Predictions of a model fitted to DFT for materials that may not exist (not first-principles results)

ML-HSE06+SOC gives the In0.125Al0.25Ga0.625Sb/GaSb heterojunction, strained to Al0.0625Ga0.9375As0.3125Sb0.6875 (001) (remark: this method failed a lab check) an electron barrier from the first layer into the second of -0.07 eV.